# Learned estimates of DFT results for possibly hypothetical materials (not calculations)

We ran ML-r2SCAN with hybrid band edges on the Al0.8Sr0.2O1.4/GaP heterojunction (remark: a learned potential made the glass; this method failed a lab check) and found that its electron barrier is 1.70 eV.

We ran ML-r2SCAN with hybrid band edges on the Al0.6La0.4O1.29N0.14/GaN heterojunction (remark: a learned potential made the glass; this method failed a lab check) and found that its electron barrier is 1.99 eV.

When amorphous B0.5Ti0.5O1.07N0.46 on SiGe3 is calculated with ML-r2SCAN with hybrid band edges (remark: a learned potential made the glass; this method failed a lab check), the electron barrier is 1.10 eV.

When the ZrxSi1−xO2 (x = 0.6)/Ge heterojunction is calculated with ML-r2SCAN with hybrid band edges (remark: a learned potential made the glass; this method failed a lab check), the electron barrier is 2.81 eV.

We ran ML-r2SCAN with hybrid band edges on the Ho0.9Ge0.1O1.55/MoS2 monolayer heterojunction (remark: a learned potential made the glass; this method failed a lab check; 4f levels left out) and found that its electron barrier is 3.20 eV.

We ran ML-r2SCAN with hybrid band edges on the Al0.7Y0.3O0.91N0.39/WSe2 monolayer heterojunction (remark: a learned potential made the glass; this method failed a lab check) and found that its electron barrier is 1.83 eV.

When the LuO1.09N0.27/GaN heterojunction is calculated with ML-r2SCAN with hybrid band edges (remark: a learned potential made the glass; this method failed a lab check), the electron barrier is 0.99 eV.

We ran ML-r2SCAN with hybrid band edges on the Mg0.8Si0.2O1.2/SiGe heterojunction (remark: a learned potential made the glass; this method failed a lab check) and found that its electron barrier is 2.21 eV.

When the Sm2S3/4H-SiC heterojunction is calculated with ML-r2SCAN with hybrid band edges (remark: a learned potential made the glass; this method failed a lab check; 4f levels left out), the electron barrier is -0.27 eV.

When the LaO1.09N0.27/WS2 monolayer heterojunction is calculated with ML-r2SCAN with hybrid band edges (remark: a learned potential made the glass; this method failed a lab check), the electron barrier is 2.42 eV.

When the Mg0.7Y0.3O1.15/4H-SiC heterojunction is calculated with ML-r2SCAN with hybrid band edges (remark: a learned potential made the glass; this method failed a lab check), the electron barrier is -0.06 eV.

When amorphous Tm0.7Sm0.3O1.5 on Si is calculated with ML-r2SCAN with hybrid band edges (remark: a learned potential made the glass; this method failed a lab check; 4f levels left out), the electron barrier is 1.61 eV.